Ca$_{3}$Ni$_{3}$Si [C2/m] by ML-r2SCAN meta-GGA → reflectance (633 nm) 55.8 %
YPtPdLa$_{2}$ [P4/nmm] by ML-r2SCAN meta-GGA → elastic constant (C33) 95 GPa
MnAs2F12 [P-1] by ML-r2SCAN+U+rVV10 → distance to the next valence band of its spin 0.014 eV
Hf3ZrNiP2S6 [I-4] by ML-r2SCAN+rVV10 → net moment 0.000 μB per atom
Ca2BiZn7 [P-4m2] by ML-r2SCAN meta-GGA → resistivity times mean free path along worst axis 28.9 ×10⁻¹⁶ Ω m²
Ba$_{2}$GaSiS$_{5}$ [Cmc2$_{1}$] by ML-HSE06 hybrid DFT → predicted band gap with spin-orbit coupling 0.66 eV
C$_{9}$H$_{6}$O [P2$_{1}$2$_{1}$2$_{1}$], evaluated at temperature T = 300 K by ML-r2SCAN meta-GGA → median free path (heat carriers) 13.9 nm
CaCeH2Cl8 [P2/m] by ML-r2SCAN + spin-orbit coupling → conduction spin splitting 0.0 meV
TbPt2Al [P63/mmc] by ML-r2SCAN meta-GGA → least unscreened plasma energy over polarisations 4.10 eV
KGd(CO3)2 [C2/c] by ML-r2SCAN meta-GGA → Debye temperature of the mean phonon frequency 1003 K
Y$_{2}$V$_{5}$ [Ibam] by ML-r2SCAN meta-GGA → interband ε2 (5 eV) 6.93
In$_{2}$Ni$_{3}$Pt$_{3}$ [C2/m] by ML-r2SCAN meta-GGA → hydrostatic bulk modulus 186 GPa
Al$_{5}$TiO$_{9}$ [P$\bar{1}$] by ML-r2SCAN meta-GGA → zero point energy 89 meV/atom
Fr$_{2}$LiMnH$_{6}$ [P$\bar{3}$m1] by ML-r2SCAN meta-GGA → predicted least direct gap 1.04 eV
Mg$_{5}$Sn$_{2}$As$_{6}$ [Pbam], Sn vacancy, under the most favorable growth conditions for the defect by ML-r2SCAN+rVV10 with HSE06 band edges (remark: further charges may be stable) → formation energy with Fermi level at valence band top (charge +2) 1.30 eV
Li$_{3}$Cd$_{2}$PaSe$_{6}$ [C2/m] by ML-r2SCAN + spin-orbit coupling → valence spin splitting 0.00 meV